CeY3S4 (Cmmm) / ML-DFT-r2SCAN / shear modulus of elasticity: 49 GPa
LaLu$_{2}$ScBe$_{4}$Al$_{4}$ (F-43m) / ML-r2SCAN+rVV10, from the Fermi surface / ⟨ω$_{p}$⟩: 3.06 eV
AlGaN$_{2}$(000-1) contacted by NbAu$_{2}$ / ML-DFT-r2SCAN / interface energy: 1.70 J m-2
ScSb$_{2}$S$_{4}$Br (101) surface (C2/m), from the bulk band edges / ML-DFT-HSE06 / ionisation energy: 6.18 eV
rock-salt LiF(100) on a vacancy-ordered double perovskite Cs$_{2}$ZrCl$_{6}$(111) substrate / ML-r2SCAN+rVV10 (remark: this method failed a lab check) / ideal work of separation: 0.19 J m-2
amorphous Si$_{7}$C$_{53}$H$_{40}$ (ρ = 1.948 g/cm³) / ML-r2SCAN+rVV10 (remark: a learned potential made the glass) / elastic modulus (E): 118 GPa
amorphous 78.5SnO$_{2}$-7.5Ga$_{2}$O$_{3}$-14WO$_{3}$ (mol%) / ML-r2SCAN+rVV10 (remark: a learned potential made the glass) / per-atom formation energy: -1.83 eV per atom
K$_{2}$SnH$_{6}$ (111) surface (Fm-3m), from the bulk band edges / ML-DFT-r2SCAN / ionisation energy: 4.18 eV
Ag$_{2}$HgGeTeS$_{3}$ (010) surface (Cm) / an ML model of the study of adsorption in HSE06 (starting from r2SCAN's structures) / OH adsorption energy (HSE06): 0.82 eV
K$_{4}$Mn$_{3}$F$_{10}$ (I4/mmm) / ML-r2SCAN+U / hole eff. mass: 21.1 m_e
FrAgK$_{4}$P$_{2}$ (0001) surface (R-3m) / ML-DFT-r2SCAN / ionisation energy: 1.73 eV
AlMnPt$_{2}$ (P4/mmm) / ML-DFT-r2SCAN / shear modulus of elasticity: 83 GPa
largely disordered RuTl in contact with amorphous Al$_{2}$O$_{3}$, with 2 O/nm² at the interface / ML-DFT-r2SCAN (remark: a learned potential made the glass; this method failed a lab check) / gate electrode EWF: 4.58 eV
1L-PtS$_{2}$/NiTe$_{2}$ interface / ML-r2SCAN+rVV10 with HSE06 band edges (remark: this method failed a lab check) / electron Schottky barrier: 0.68 eV
Y3Hf5Sc2N10 (P21/c) / an ML model of the bands' velocities (r2SCAN, with PBEsol's spin-orbit correction) / r2SCAN plasma frequency: 5.52 eV
PdSi on O-terminated diamond(110) / ML-r2SCAN with HSE06 band edges (remark: this method failed a lab check) / electron Schottky barrier: 3.32 eV
Sr3Mg2Cu2As4 (P-3m1), Fe on As's site / ML-r2SCAN with HSE06 band edges (remark: further charges may be stable) / acceptor ionization energy (0/-1): 0.37 eV
Au2GeS3 (C222), (010) surface / ML-r2SCAN+rVV10 / ionisation energy: 5.97 eV
BaSn in contact with amorphous Al$_{2}$O$_{3}$ / ML-DFT-r2SCAN (remark: a learned potential made the glass) / work of adhesion W$_{ad}$ for rigid separation: 1.56 J m-2
NaAsTeO$_{5}$ (P-1), temperature: 300 / ML-DFT-r2SCAN / r2SCAN-BTE orientationally averaged lattice thermal conductivity at 300 K in the isotopically pure limit: 2.09 W/(m K)
germanium carbide (11-20) surface (P3m1) / ML-DFT-r2SCAN / γ$_{surf}$: 2.43 J m-2
NaMg$_{2}$ScS$_{4}$ (P3m1) / ML-r2SCAN+rVV10 / shear modulus of elasticity: 31.1 GPa
LuY2O4Br (P4/mmm), (001) surface, from the bulk band edges / ML-DFT-r2SCAN / ionisation energy: 7.25 eV
tetragonal CaO$_{2}$(001) contacted by bcc Nb(100) / ML-r2SCAN+rVV10 with HSE06 band edges (remark: this method failed a lab check) / electron Schottky barrier: 2.79 eV
ordered Cd$_{0.75}$Zn$_{0.25}$O (P-43m), oxygen vacancy, in the growth that favours it most / ML-r2SCAN with HSE06 band edges (remark: further charges may be stable) / formation energy with the Fermi level at midgap: -0.83 eV
Co$_{66}$B$_{23}$Mo$_{11}$ glass / ML-DFT-r2SCAN (remark: a learned potential made the glass; the modulus is about 15% above a fully relaxed glass's) / elastic modulus (E): 194 GPa
NiSi3P4 (Pmn21), Al on Si's site / ML-r2SCAN with HSE06 band edges (remark: further charges may be stable) / acceptor ionization energy (0/-1): 0.02 eV
SrMgAu$_{2}$Y (I-4m2) / ML-DFT-r2SCAN / shear modulus of elasticity: 16.8 GPa
diamond(100) contacted by WIr / ML-DFT-r2SCAN / interface energy: 4.24 J m-2
amorphous 24.2B$_{2}$O$_{3}$-21.7Al$_{2}$O$_{3}$-20.8Y$_{2}$O$_{3}$-33.3TiO$_{2}$ (mol%) / ML-r2SCAN+rVV10 (remark: a learned potential made the glass) / mass density: 3.67 g cm⁻³
Nb$_{3}$Ni in contact with amorphous Al$_{2}$O$_{3}$ / ML-DFT-r2SCAN (remark: a learned potential made the glass; this method failed a lab check) / gate electrode EWF: 3.93 eV
Fe$_{40}$Co$_{28}$Al$_{18}$Zr$_{14}$ glass / ML-DFT-r2SCAN (remark: a learned potential made the glass; the modulus is about 15% above a fully relaxed glass's) / elastic modulus (E): 131 GPa